Surrogate-model predictions

| Formula | Functional | Remark | Work of separation [J m⁻²] |
|---|---|---|---|
| bcc Li(100) deposited on trigonal CaMg2N2(10-11) | ML-r2SCAN+rVV10 | this method failed a lab check: work of separation | 1.06 |
| monoclinic Pt6Si5(001) deposited on hexagonal NbB2(0001) | ML-r2SCAN+rVV10 | - | 4.84 |
| rhombohedral Ba2PCl(0001) deposited on cubic GaP(111)B | ML-r2SCAN+rVV10 | - | 0.39 |
| Al(111) on Al-ended Ti3AlC2(0001) (312 MAX structure) | ML-r2SCAN+rVV10 | this method has passed no lab check, and failed one on pairs that react | 2.15 |
| monoclinic NbSe3(001) deposited on tetragonal Ba2ZnN2(101) | ML-r2SCAN+rVV10 | this method failed a lab check: work of separation | 0.68 |
| cubic Ir(110) deposited on tetragonal Ba2OTe(001) | ML-r2SCAN+rVV10 | this method failed a lab check: work of separation | 1.48 |
| α-W(110) deposited on trigonal Pr2O2Se(0001) | ML-r2SCAN+rVV10 | this method failed a lab check: work of separation | 1.86 |
| hexagonal Ni3N(10-11) deposited on fcc Pb(110) | ML-r2SCAN+rVV10 | - | 2.65 |
| L21 Co2MnSn(100) deposited on cubic KZnF3(100) | ML-r2SCAN+rVV10 | this method failed a lab check: work of separation | 1.64 |
| Pd(111)–W5Si3(101) interface | ML-r2SCAN+rVV10 | this method has passed no lab check, and failed one on pairs that react | 4.65 |
| cubic HfW2(110) deposited on cubic GaN(110) | ML-r2SCAN+rVV10 | this method failed a lab check: work of separation | 3.98 |
| B2 TiTc(111) deposited on cubic TbHg(111) | ML-r2SCAN+rVV10 | - | 3.43 |